Machine-learning estimates, not calculations

Task: estimate the estimated hybrid DFT (HSE06) result for the Ag-Cu pair (Ag<sub>Si</sub>–Cu<sub>i</sub>) in Si (elemental silicon).
Answer: pair binding energy (> 0 is attractive) for Ag<sub>Si</sub><sup>0</sup> + Cu<sub>i</sub><sup>+1</sup> -> (Ag<sub>Si</sub>–Cu<sub>i</sub>)<sup>+1</sup> 0.61 eV

Q: What does surrogate hybrid DFT (HSE06) give for a vacancy of O next to interstitial K in beta-Ga2O3 (space group C2/m)?
A: The pair binding energy (> 0 is attractive) for Fermi level at the conduction band minimum is 0.22 eV.

Q: What does ML-estimated hybrid DFT (HSE06) give for the C-La pair (C<sub>Mo</sub>–La<sub>Mo</sub>) in molybdenite (moly disulfide) (space group P6<sub>3</sub>/mmc)?
A: The pair binding energy (> 0 is attractive) for neutral pair from neutral constituents is 1.56 eV.

Q: What does ML-predicted hybrid DFT (HSE06) give for the Al-Li pair (Al<sub>Si</sub>–Li<sub>Si</sub>) in β-trisilicon tetranitride?
A: The pair binding energy (> 0 is attractive) for Al<sub>Si</sub><sup>-1</sup> + Li<sub>Si</sub><sup>-1</sup> -> (Al<sub>Si</sub>–Li<sub>Si</sub>)<sup>-2</sup> is -0.28 eV.

Q: What does surrogate hybrid DFT (HSE06) give for the Si-W pair (Si<sub>Al</sub>–W<sub>Al</sub>) in sapphire (aluminum(III) oxide)?
A: The pair binding energy (> 0 is attractive) for Si<sub>Al</sub><sup>+1</sup> + W<sub>Al</sub><sup>+3</sup> -> (Si<sub>Al</sub>–W<sub>Al</sub>)<sup>+4</sup> is -1.19 eV.

Q: What does ML-hybrid DFT (HSE06) give for the Mn-Na pair (Mn<sub>i</sub>–Na<sub>i</sub>) in tetragonal germanium(IV) oxide?
A: The pair binding energy (> 0 is attractive) for Fermi level at the conduction band minimum is 0.43 eV.

Q: What does ML-predicted hybrid DFT (HSE06) give for Fe on Zr's site next to interstitial Hf in HfZrO4 (space group Pc) (an ordered alloy)?
A: The pair binding energy (> 0 is attractive) for Fe<sub>Zr</sub><sup>-2</sup> + Hf<sub>i</sub><sup>+1</sup> -> (Fe<sub>Zr</sub>–Hf<sub>i</sub>)<sup>-1</sup> is 1.82 eV.

Task: estimate the ML-predicted hybrid DFT (HSE06) result for the C-Li pair (C<sub>In</sub>–Li<sub>i</sub>) in InP (indium monophosphide).
Answer: pair binding energy (> 0 is attractive) for C<sub>In</sub><sup>+1</sup> + Li<sub>i</sub><sup>+1</sup> -> (C<sub>In</sub>–Li<sub>i</sub>)<sup>+2</sup> -0.07 eV

Q: What does estimated hybrid DFT (HSE06) give for Cl on N's site next to interstitial Li in wurtzite GaN (space group P63mc)?
A: The pair binding energy (> 0 is attractive) for Cl<sub>N</sub><sup>+2</sup> + Li<sub>i</sub><sup>+1</sup> -> (Cl<sub>N</sub>–Li<sub>i</sub>)<sup>+3</sup> is -0.85 eV.

Q: What does ML-estimated hybrid DFT (HSE06) give for N on Se's site next to S on Se's site in zinc-blende ZnSe (space group F-43m)?
A: The pair binding energy (> 0 is attractive) for Fermi level at the conduction band minimum is 0.09 eV.

Task: estimate the surrogate hybrid DFT (HSE06) result for the complex formed by a Mn substitutional on C and a Ru substitutional on Si in 3C-silicon carbide (space group F-43m).
Answer: pair binding energy (> 0 is attractive) for Mn<sub>C</sub><sup>0</sup> + Ru<sub>Si</sub><sup>+1</sup> -> (Mn<sub>C</sub>–Ru<sub>Si</sub>)<sup>+1</sup> 1.52 eV

Q: What does ML-estimated hybrid DFT (HSE06) give for the P-N pair (P<sub>Ge</sub>–N<sub>i</sub>) in zincblende GeSi (atomically ordered alloy)?
A: The pair binding energy (> 0 is attractive) for P<sub>Ge</sub><sup>+1</sup> + N<sub>i</sub><sup>-1</sup> -> (P<sub>Ge</sub>–N<sub>i</sub>)<sup>0</sup> is 0.89 eV.

Task: estimate the surrogate hybrid DFT (HSE06) result for As on O's site next to In on Zr's site in monoclinic ZrO2 (space group P21/c).
Answer: pair binding energy (> 0 is attractive) for As<sub>O</sub><sup>+5</sup> + In<sub>Zr</sub><sup>-1</sup> -> (As<sub>O</sub>–In<sub>Zr</sub>)<sup>+4</sup> 1.75 eV

Q: What does ML-predicted hybrid DFT (HSE06) give for the Sn-Ni pair (Sn<sub>Ga</sub>–Ni<sub>i</sub>) in GaAs (gallium monoarsenide)?
A: The pair binding energy (> 0 is attractive) for neutral pair from neutral constituents is 0.04 eV.

Q: What does ML-predicted hybrid DFT (HSE06) give for the Be-Mo pair (Be<sub>Zr</sub>–Mo<sub>Si</sub>) in ZrSiO<sub>4</sub> (zirconium(IV) silicate) (space group I4<sub>1</sub>/amd)?
A: The pair binding energy (> 0 is attractive) for Be<sub>Zr</sub><sup>-2</sup> + Mo<sub>Si</sub><sup>0</sup> -> (Be<sub>Zr</sub>–Mo<sub>Si</sub>)<sup>-2</sup> is 0.79 eV.

Task: estimate the estimated hybrid DFT (HSE06) result for the Mn-N pair (Mn<sub>Hf</sub>–N<sub>i</sub>) in m-hafnium(IV) oxide.
Answer: pair binding energy (> 0 is attractive) for neutral pair from neutral constituents 2.15 eV

Q: What does ML-predicted hybrid DFT (HSE06) give for the Sn-vacancy pair (Sn<sub>Ti</sub>–V<sub>O</sub>) in tetragonal strontium titanium trioxide?
A: The pair binding energy (> 0 is attractive) for Fermi level in the middle of the gap is -0.05 eV.

Q: What does ML-hybrid DFT (HSE06) give for the Ca-Si pair (Ca<sub>Zn</sub>–Si<sub>Zn</sub>) in ZnO (zinc monoxide)?
A: The pair binding energy (> 0 is attractive) for Ca<sub>Zn</sub><sup>0</sup> + Si<sub>Zn</sub><sup>+2</sup> -> (Ca<sub>Zn</sub>–Si<sub>Zn</sub>)<sup>+2</sup> is 0.14 eV.

Q: What does ML-estimated hybrid DFT (HSE06) give for the Al-N pair (Al<sub>Si</sub>–N<sub>O</sub>) in α-quartz silicon(IV) oxide?
A: The pair binding energy (> 0 is attractive) for Al<sub>Si</sub><sup>-1</sup> + N<sub>O</sub><sup>0</sup> -> (Al<sub>Si</sub>–N<sub>O</sub>)<sup>-1</sup> is -0.15 eV.